Machine-learning estimates, not calculations

{"formula": "sinoite (disilicon dinitride oxide)", "case": "Be-N pair (BeSi–NO)", "xc": "ML-estimated HSE06", "pair binding energy (positive = bound) for neutral defects [eV]": 1.8}
{"formula": "quartz (silicon dioxide)", "sg": "P3_221, no. 154", "case": "Ga-K pair (Ga_O–K_i)", "xc": "estimated HSE06", "pair binding energy (positive = bound) for neutral defects [eV]": 4.93}
{"formula": "cubic indium sesquioxide", "sg": "Ia-3, no. 206", "case": "interstitial C diffusion, bixbyite, doubly negative", "xc": "estimated r2SCAN", "migration barrier [eV]": 1.88}
{"formula": "aluminum nitride", "case": "Mo-vacancy pair (MoAl–VAl)", "xc": "estimated HSE06", "remark": "shallow levels aren't counted", "(0/1−) charge transition level above the VBM [eV]": 2.31}
{"formula": "silicon", "case": "Cd-Fe pair (Cd_Si–Fe_i)", "xc": "ML-predicted HSE06", "pair binding energy (positive = bound) for neutral defects [eV]": 1.43}
{"formula": "InGaZnO4", "sg": "P2/m", "case": "interstitial Fe next to interstitial Mn, an ordered alloy", "xc": "surrogate HSE06", "pair binding energy (positive = bound) for (Fe_i–Mn_i)[3+] formed from Fe_i[1+] + Mn_i[2+] [eV]": -0.26}
{"formula": "monoclinic zirconium oxide", "sg": "P2_1/c, no. 14", "case": "interstitial S diffusion, monoclinic, net charge 0", "xc": "ML-estimated r2SCAN", "migration barrier [eV]": 1.88}
{"formula": "SiC", "sg": "P63mc", "case": "Fe migration by the interstitial mechanism, 4H, charge +3", "xc": "ML-estimated r2SCAN", "migration barrier [eV]": 2.81}
{"formula": "gallium(III) nitride", "case": "C-Ga pair (C_Ga–Ga_i)", "xc": "ML-predicted HSE06", "remark": "shallow levels aren't counted", "(2+/1+) charge transition level above the VBM [eV]": 2.48}
{"formula": "CuAu-I ordered InGaAs2", "sg": "P-4m2", "case": "Be on Ga's site next to Hf on In's site, an ordered alloy", "xc": "ML-HSE06", "pair binding energy (positive = bound) for neutral defects [eV]": 0.88}
{"formula": "monoclinic hafnium dioxide", "case": "I-Re pair (IO–ReHf)", "xc": "ML-predicted HSE06", "remark": "shallow levels aren't counted", "(3+/2+) charge transition level above the VBM [eV]": 2.21}
{"formula": "zinc-blende GaP", "sg": "F-43m", "case": "S on P's site next to interstitial O", "xc": "ML-predicted HSE06", "pair binding energy (positive = bound) for EF = Ev + Eg/2 [eV]": 0.16}
{"formula": "tetragonal zirconium orthosilicate", "sg": "I4_1/amd, no. 141", "case": "interstitial In diffusion, zircon-type, singly positive", "xc": "surrogate r2SCAN", "migration barrier [eV]": 0.17}
{"formula": "trigonal germanium oxide", "sg": "P3_121, no. 152", "case": "interstitial Sr diffusion, α-quartz, doubly positive", "xc": "ML-HSE06", "migration barrier [eV]": 0.39}
{"formula": "rutile titania", "sg": "P4_2/mnm, no. 136", "case": "Be-F pair (BeTi–FO)", "xc": "ML-predicted HSE06", "pair binding energy (positive = bound) for (Be_Ti–F_O)[1+] formed from Be_Ti[0] + F_O[1+] [eV]": 0.37}
{"formula": "ceria (cerium(IV) oxide)", "case": "Be-F pair (Be_i–F_i)", "xc": "ML-predicted HSE06", "pair binding energy (positive = bound) for (Be_i–F_i)[1−] formed from Be_i[0] + F_i[1−] [eV]": 0.43}